ML estimates for materials that may not exist

Q: What does ML-r²SCAN+rVV10 with HSE06 band edges give for cubic RbH (100) with a monoclinic HfSe3 (001) overlayer?
A: The valence-band edge of HfSe3 above that of RbH is -0.22 eV.

Q: What does ML-r²SCAN+rVV10 with HSE06 band edges give for cubic Lu2Sn2O7 (110) with a rhombohedral CaCO3 (10-11) overlayer?
A: The valence-band edge of CaCO3 above that of Lu2Sn2O7 is -0.02 eV.

Q: What does ML-r²SCAN+rVV10 with HSE06 band edges give for cubic GaAs (110) with an orthorhombic Ba2ZnAs2 (010) overlayer?
A: The valence-band edge of Ba2ZnAs2 above that of GaAs is 0.38 eV.

Q: What does ML-r²SCAN+rVV10 with HSE06 band edges give for P-4m2 InGaAs2(112) [zincblende (110)] on P4/nmm Ba2OTe(001)?
A: The valence-band edge of InGaAs2 above that of Ba2OTe is 0.51 eV.